# ML estimates for known or invented materials (not first-principles results)

[ML-r2SCAN+rVV10] Ga(010) on HfO2(111) (baddeleyite structure) (remark: this method failed a lab check): work of separation = 0.8 J/m²
[ML-r2SCAN+rVV10] Cu3Au(111) on TiO2(101) (rutile structure) (remark: this method failed a lab check): work of separation = 0.9 J/m²
[ML-r2SCAN+rVV10] Rh(111) on top of Pt2Si(100) (remark: this method failed a lab check): work of separation = 3.9 J/m²
[ML-r2SCAN+rVV10] Au(001) on C-ended Ti3AlC(111) (antiperovskite structure) (remark: this method failed a lab check): work of separation = 3.2 J/m²
[ML-r2SCAN+rVV10] Cd(0001) on ZrSi(111) (FeB structure) (remark: this method failed a lab check): work of separation = 1.5 J/m²
[ML-r2SCAN+rVV10] TiAl(101) on top of CaCO3(10−14) (remark: this method failed a lab check): work of separation = 0.8 J/m²
[ML-r2SCAN+rVV10] Li(110) on Pd2Si(11−21) (Fe2P structure) (remark: this method failed a lab check): work of separation = 2.3 J/m²
[ML-r2SCAN+rVV10] Cr(110) on top of BeO(11−20) (remark: this method failed a lab check): work of separation = 1.1 J/m²
[ML-r2SCAN+rVV10] Ir(111) on top of Al-terminated Ti2AlC(0001) (remark: this method failed a lab check): work of separation = 4.9 J/m²
[ML-r2SCAN+rVV10] Hf(0001) on top of Sc2Si2O7(111) (remark: this method failed a lab check): work of separation = 2.1 J/m²
[ML-r2SCAN+rVV10] Pt(001) on Ta-ended TaN(0001) (ε-TaN structure) (remark: this method failed a lab check): work of separation = 6.5 J/m²
[ML-r2SCAN+rVV10] Ru(0001) on Mo2C(101) (ζ-Fe2N structure) (remark: this method failed a lab check): work of separation = 4.5 J/m²
[ML-r2SCAN+rVV10] Tl(0001) on top of MgF2(110) (remark: this method failed a lab check): work of separation = 0.4 J/m²
[ML-r2SCAN+rVV10] Al(111) on Sn-ended CaSnO3(010) (orthorhombic perovskite structure) (remark: this method failed a lab check): work of separation = 2.2 J/m²
[ML-r2SCAN+rVV10] CoAl(110) on top of 4H-structured SiC(10−10) (remark: this method failed a lab check): work of separation = 3.1 J/m²
[ML-r2SCAN+rVV10] CuZn(110) on top of LaScO3(010) (remark: this method failed a lab check): work of separation = 1.3 J/m²
[ML-r2SCAN+rVV10] La(001) on top of CdF2(110) (remark: this method failed a lab check): work of separation = 3.0 J/m²
[ML-r2SCAN+rVV10] Ga(010) on top of N-terminated MoN(11−20) (remark: this method failed a lab check): work of separation = 1.3 J/m²
[ML-r2SCAN+rVV10] Pt(001) on MgSiN2(010) (β-NaFeO2 structure) (remark: this method failed a lab check): work of separation = 2.3 J/m²
[ML-r2SCAN+rVV10] W(110) on top of V-terminated V3Si(001) (remark: this method failed a lab check): work of separation = 5.1 J/m²
[ML-r2SCAN+rVV10] Pt(001) on top of rock salt-structured TaN(001) (remark: this method failed a lab check): work of separation = 4.3 J/m²
[ML-r2SCAN+rVV10] Ni(001) on top of TiSi(001) (remark: this method failed a lab check): work of separation = 4.3 J/m²
[ML-r2SCAN+rVV10] Pb(001) on Ta-ended Ta2B(001) (CuAl2 structure) (remark: this method failed a lab check): work of separation = 2.5 J/m²
[ML-r2SCAN+rVV10] Ru(0001) on top of TiO2-terminated SrTiO3(001) (remark: this method failed a lab check): work of separation = 1.8 J/m²
[ML-r2SCAN+rVV10] W(110) on top of Si-terminated V3Si(111) (remark: this method failed a lab check): work of separation = 4.8 J/m²
[ML-r2SCAN+rVV10] Ni(111) on top of W2C(111) (remark: this method failed a lab check): work of separation = 4.0 J/m²
[ML-r2SCAN+rVV10] CuZn(110) on top of CaO(110) (remark: this method failed a lab check): work of separation = 1.5 J/m²
[ML-r2SCAN+rVV10] Pb(001) on top of β-silicon nitride-structured Si3N4(10−10) (remark: this method failed a lab check): work of separation = 1.1 J/m²
[ML-r2SCAN+rVV10] W(110) on top of ZnF2(100) (remark: this method failed a lab check): work of separation = 1.6 J/m²
[ML-r2SCAN+rVV10] Rh(111) on top of Ti-terminated Ti2SnC(0001) (remark: this method failed a lab check): work of separation = 6.1 J/m²
[ML-r2SCAN+rVV10] Ce(111) on top of Si-terminated CoSi(111) (remark: this method failed a lab check): work of separation = 3.7 J/m²
[ML-r2SCAN+rVV10] Be(0001) on top of Ti2N(111) (remark: this method failed a lab check): work of separation = 2.9 J/m²